Estimates, from a fitted model

Columns: ML-estimated formation enthalpy [eV/atom]; ML-estimated melting point [kelvin]; ML-estimated atomic volume [Å^3]; ML-estimated thermal conductivity k [W/mK]; ML-estimated Debye temperature [K]
Ge<sub>0.95</sub>Al<sub>0.05</sub>, -0.01, 871, 22.7, 8.7, 336
Ti2Ge, -0.65, 2191, 16.18, 19.0, 484
LiScCoCl<sub>6</sub>, -1.88, 825, 22.2, 1.60, 246
Mn<sub>2</sub>SiO<sub>3.8</sub>S<sub>0.2</sub>, -2.50, 1589, 12.10, 2.77, 515
TbHSe, -1.59, 1800, 17.05, 3.96, 329
BaAl<sub>2</sub>F<sub>8</sub>, -4.00, 984, 12.47, 2.35, 386
Ag7Ni, 0.07, 1165, 16.30, 197, 242
TbFeS3, -1.46, 1477, 19.16, 1.71, 308
AgNOSi, -1.31, 1429, 12.85, 3.56, 402
Co3Ge3N7, -0.11, 1542, 10.87, 23.7, 542
Rh<sub>2</sub>H<sub>6</sub>, 0.05, 723, 6.86, 18.7, 416
Na<sub>5</sub>GaSe<sub>4</sub>, -1.17, 1123, 25.1, 1.32, 220
AlSnAs, -0.33, 1073, 25.9, 17.2, 295
LaSO4, -2.80, 1464, 13.19, 4.08, 409
RbGaI<sub>4</sub>, -1.01, 632, 43.9, 0.499, 107
Na<sub>6</sub>Sr<sub>3</sub>Sn<sub>2</sub>O<sub>10</sub>, -2.25, 1692, 14.04, 2.87, 430
ZrO3, -2.89, 1828, 11.56, 6.9, 510
C<sub>3</sub>O<sub>5</sub>Rb, -1.45, 627, 13.28, 2.21, 272
Ag6C3As4S3, 0.24, 768, 20.0, 0.60, 158
B<sub>7</sub>Pd<sub>2</sub>, -0.09, 1693, 8.56, 38.2, 629
CuMoO<sub>3</sub>F<sub>2</sub> (P2<sub>1</sub>/m), -1.95, 1026, 12.86, 2.19, 356
Cr<sub>2</sub>GeO<sub>4</sub>, -2.06, 1740, 11.15, 3.61, 496
Sr<sub>3</sub>TbGaO<sub>6</sub>, -3.14, 2030, 14.79, 1.57, 405
nickel metasilicate (NiSiO<sub>3</sub>), -2.38, 1771, 10.12, 7.1, 663
strontium orthogermanate (Sr<sub>2</sub>GeO<sub>4</sub>) (I4<sub>1</sub>/amd), -2.86, 2062, 15.18, 3.09, 402
thallium tribromide (TlBr<sub>3</sub>), -0.58, 427, 33.8, 0.433, 104
GaNi<sub>2</sub>W, -0.20, 1586, 12.62, 15.2, 251
RhTl3O3, -0.79, 874, 19.13, 1.30, 155
samarium orthoantimonate (SmSbO<sub>4</sub>), -2.66, 2006, 13.16, 5.2, 427
InRh<sub>0.57</sub>Zn<sub>0.43</sub>O<sub>3</sub>, -1.53, 1580, 11.47, 4.46, 396
SrLiTaF<sub>8</sub>, -3.63, 862, 12.96, 1.14, 293
TeBr<sub>4</sub>O, -0.45, 340, 31.2, 0.92, 118